Estimates, from a fitted model

For each compound: ML-estimated fundamental band gap [electron-volts]; ML-estimated bulk modulus B [GPa]; ML-estimated average volume per atom [Å³/atom]
KNdSiS4 3.5, 27.7, 25.2
CeAg4Se4H28O14 3.2, 30.0, 10.50
V3S3.54Se0.46 0.19, 95, 16.17
Cs2Mo2SrO8 4.4, 30.7, 19.63
Ge0.7Si0.3C (No. 186) 2.8, 201, 11.43
ZrTeH2O6 3.9, 108, 10.48
Ba2Y0.8InSb0.2Se5 2.2, 43.3, 29.5
Cs2SnHgTe4 1.1, 14.6, 39.3